Estimates from a network trained on simulations for known or invented materials.

## AgInSeS (space group Cc, No. 9)
ML-r2SCAN+rVV10, quasi-harmonic to first order results
r²SCAN orientation-averaged coefficient of linear thermal expansion at 300 K: 3.5 10⁻⁶/K

## Mn₂Ge (space group P-3m1, No. 164)
ML-r2SCAN, quasi-harmonic to first order results
r²SCAN orientation-averaged coefficient of linear thermal expansion at 300 K: 20.4 10⁻⁶/K

## CsTlZnB₂O₅ (space group P2₁/c, No. 14)
ML-r2SCAN, quasi-harmonic to first order results
r²SCAN orientation-averaged coefficient of linear thermal expansion at 300 K: 16.8 10⁻⁶/K

## Ta₂InC (space group P6₃/mmc, No. 194)
ML-r²SCAN results
average linear thermal expansion coefficient at 300 K: 6.9 10⁻⁶/K

## Ca₄Si₃O₉(OH)₂ (space group Ama2, No. 40)
ML-r2SCAN, quasi-harmonic to first order results
r²SCAN orientation-averaged coefficient of linear thermal expansion at 300 K: 9.7 10⁻⁶/K

## Ni₂FeO₄ (space group Fd-3m, No. 227)
ML-r2SCAN, quasi-harmonic to first order results
r²SCAN orientation-averaged coefficient of linear thermal expansion at 300 K: 5.8 10⁻⁶/K

## Ti₂Fe₃Ga (space group P6₃/mmc, No. 194)
ML-r2SCAN, quasi-harmonic to first order results
r²SCAN orientation-averaged coefficient of linear thermal expansion at 300 K: 9.5 10⁻⁶/K

## Ba₇Sn₉O₂₄ (space group R3m, No. 160)
ML-r2SCAN, quasi-harmonic to first order results
r²SCAN orientation-averaged coefficient of linear thermal expansion at 300 K: 8.7 10⁻⁶/K

## chalcopyrite MgSiSb₂
ML-r2SCAN, quasi-harmonic to first order results
r²SCAN orientation-averaged coefficient of linear thermal expansion at 300 K: 5.0 10⁻⁶/K

## Pr₂Mo₂C₃ (space group P2₁/c, No. 14)
ML-r2SCAN, quasi-harmonic to first order results
r²SCAN orientation-averaged coefficient of linear thermal expansion at 300 K: 5.9 10⁻⁶/K

## Sn₂H₁₀C₉O₇ (space group R3m, No. 160)
ML-r²SCAN results
average linear thermal expansion coefficient at 300 K: 18.6 10⁻⁶/K

## ZrCo₂Sn₃ (space group Pmma, No. 51)
ML-r2SCAN, quasi-harmonic to first order results
r²SCAN orientation-averaged coefficient of linear thermal expansion at 300 K: 12.8 10⁻⁶/K

## MnPaO₄ (space group I4₁md, No. 109)
ML-r2SCAN+U results
average linear thermal expansion coefficient at 300 K: 4.5 10⁻⁶/K

## LaY3Ni2 (space group C2/m)
ML-r2SCAN, quasi-harmonic to first order results
r²SCAN orientation-averaged coefficient of linear thermal expansion at 300 K: 10.5 10⁻⁶/K

## Fe₂Pd₃Au (space group F-43m, No. 216)
ML-r²SCAN results
average linear thermal expansion coefficient at 300 K: 14.0 10⁻⁶/K

## Cs12Li9Pd2Rh4 (space group P-3m1)
ML-r2SCAN, quasi-harmonic to first order results
r²SCAN orientation-averaged coefficient of linear thermal expansion at 300 K: 28.6 10⁻⁶/K

## Y4C3 (space group P4/mnc)
ML-r2SCAN, quasi-harmonic to first order results
r²SCAN orientation-averaged coefficient of linear thermal expansion at 300 K: 8.5 10⁻⁶/K

## Cs₅Au₅HgBi₄ (space group C2/m, No. 12)
ML-r2SCAN+rVV10 results
average linear thermal expansion coefficient at 300 K: 25.3 10⁻⁶/K

## Ta₅Sb₄ (space group P6₃/mcm, No. 193)
ML-r²SCAN results
average linear thermal expansion coefficient at 300 K: 8.8 10⁻⁶/K

## CuPd3O4 (space group Cm)
ML-r2SCAN, quasi-harmonic to first order results
r²SCAN orientation-averaged coefficient of linear thermal expansion at 300 K: 5.2 10⁻⁶/K

## Hf₄Co₂As₂Pd₃Rh₃ (space group Ibam, No. 72)
ML-r2SCAN, quasi-harmonic to first order results
r²SCAN orientation-averaged coefficient of linear thermal expansion at 300 K: 9.7 10⁻⁶/K

## CaTiSi₂Se₆ (space group R3, No. 146)
ML-r2SCAN+rVV10 results
average linear thermal expansion coefficient at 300 K: 11.0 10⁻⁶/K

## Mn₂Nb₂₀O₁₇ (space group I4/mmm, No. 139)
ML-r2SCAN, quasi-harmonic to first order results
r²SCAN orientation-averaged coefficient of linear thermal expansion at 300 K: 6.2 10⁻⁶/K

## NiTiO₃ (space group R-3, No. 148)
ML-r2SCAN, quasi-harmonic to first order results
r²SCAN orientation-averaged coefficient of linear thermal expansion at 300 K: 7.5 10⁻⁶/K

## NbMnSi (space group P-62m, No. 189)
ML-r2SCAN, quasi-harmonic to first order results
r²SCAN orientation-averaged coefficient of linear thermal expansion at 300 K: 8.0 10⁻⁶/K

## HfCO4 (space group P21)
ML-r2SCAN, quasi-harmonic to first order results
r²SCAN orientation-averaged coefficient of linear thermal expansion at 300 K: 6.2 10⁻⁶/K

## Rh₂Ga (space group Pnma, No. 62)
ML-r²SCAN results
average linear thermal expansion coefficient at 300 K: 9.9 10⁻⁶/K

## La₇CeTa₇Si₈ (space group C2, No. 5)
ML-r2SCAN, quasi-harmonic to first order results
r²SCAN orientation-averaged coefficient of linear thermal expansion at 300 K: 7.7 10⁻⁶/K

## RuGe₂ (space group Cmce, No. 64)
ML-r2SCAN, quasi-harmonic to first order results
r²SCAN orientation-averaged coefficient of linear thermal expansion at 300 K: 8.8 10⁻⁶/K

## Co6RhPt (space group P-6m2)
ML-r2SCAN, quasi-harmonic to first order results
r²SCAN orientation-averaged coefficient of linear thermal expansion at 300 K: 11.9 10⁻⁶/K

## Nb₂PbC (space group Pban, No. 50)
ML-r2SCAN, quasi-harmonic to first order results
r²SCAN orientation-averaged coefficient of linear thermal expansion at 300 K: 7.9 10⁻⁶/K

## Cr2N (space group P42/mnm)
ML-r²SCAN results
average linear thermal expansion coefficient at 300 K: 8.0 10⁻⁶/K